Q: What does ML-DFT (r2SCAN) give for La2Ga5Fe3Pt2 [P4/mmm] (remark: probably metallic, and in good metals electrons carry most of the heat)?
A: The minimum lattice thermal conductivity is 0.656 W/(m K).

Q: What does ML-r2SCAN+rVV10 give for Ra6Sb2ON [Fm-3m] (remark: probably metallic, and in good metals electrons carry most of the heat)?
A: The minimum lattice thermal conductivity is 0.336 W/(m K).

Q: What does ML-DFT (r2SCAN) give for Y2Ni3Sn [Fmmm] (remark: probably metallic, and in good metals electrons carry most of the heat)?
A: The minimum lattice thermal conductivity is 0.675 W/(m K).

Task: estimate the ML-DFT (r2SCAN) result for PdAg8 [I4/mmm] (remark: probably metallic, and in good metals electrons carry most of the heat).
Answer: minimum lattice thermal conductivity 0.632 W/(m K)

Q: What does ML-r2SCAN+rVV10 give for Fe(OSnN)2 [C2/m] (remark: probably metallic, and in good metals electrons carry most of the heat)?
A: The minimum lattice thermal conductivity is 1.25 W/(m K).

Q: What does ML-DFT (r2SCAN) give for La4Cu4Si7Pt8Pb [P-4m2] (remark: probably metallic, and in good metals electrons carry most of the heat)?
A: The minimum lattice thermal conductivity is 0.666 W/(m K).

Task: estimate the ML-DFT (r2SCAN) result for CaMg5B2 [Immm] (remark: probably metallic, and in good metals electrons carry most of the heat).
Answer: minimum lattice thermal conductivity 1.18 W/(m K)

Q: What does ML-r2SCAN+rVV10 give for Lu8H9CoPO6 [P-1]?
A: The minimum lattice thermal conductivity is 1.08 W/(m K).

Task: estimate the ML-DFT (r2SCAN) result for La5Sc4Pt4 [I4/m] (remark: probably metallic, and in good metals electrons carry most of the heat).
Answer: minimum lattice thermal conductivity 0.384 W/(m K)

Q: What does ML-r2SCAN+rVV10 give for ordered K0.5Li0.5C [P1]?
A: The minimum lattice thermal conductivity is 0.810 W/(m K).

Task: estimate the ML-DFT (r2SCAN) result for TiSm3O5N5 [P2_1/c].
Answer: minimum lattice thermal conductivity 1.26 W/(m K)

Task: estimate the ML-DFT (r2SCAN) result for Ca2Co2Zn [Immm] (remark: probably metallic, and in good metals electrons carry most of the heat).
Answer: minimum lattice thermal conductivity 0.762 W/(m K)

Q: What does ML-DFT (r2SCAN) give for ScY2Zr2 [I4/mmm] (remark: probably metallic, and in good metals electrons carry most of the heat)?
A: The minimum lattice thermal conductivity is 0.568 W/(m K).

Q: What does ML-r2SCAN+U give for Cr8PaSn8As7O48 [Cmm2]?
A: The minimum lattice thermal conductivity is 1.90 W/(m K).

Task: estimate the ML-r2SCAN+rVV10 result for BaNa3Cd3Sb2P3O16 [Pnma].
Answer: minimum lattice thermal conductivity 0.94 W/(m K)

Q: What does ML-DFT (r2SCAN) give for Hf2Mn2Al [P4/mbm] (remark: probably metallic, and in good metals electrons carry most of the heat)?
A: The minimum lattice thermal conductivity is 0.796 W/(m K).